Properties predicted by machine learning for known or invented materials (not first-principles results):

When orthorhombic NpCdF5·2H2O (Imma) is calculated with ML-r2SCAN+U (remark: without LO-TO splitting), the top zone-centre optical mode is 3634 cm⁻¹.
We ran ML-DFT-r2SCAN on Ti3Au2B4 (P-3m1) and found that its formation energy is -0.78 eV/atom.